Surrogate-model predictions

Calculations on P-3m1 TiSe2(0001) on P63mc BeO(0001)A with surrogate r²SCAN+rVV10 (remark: this method failed a lab check: work of separation) yield a work of separation of 0.3 J/m². With surrogate r²SCAN+rVV10, we obtain for Fm-3m Ag(111) on Pnma SrZrO3(010) (remark: this method failed a lab check: work of separation) a work of separation of 0.9 J/m².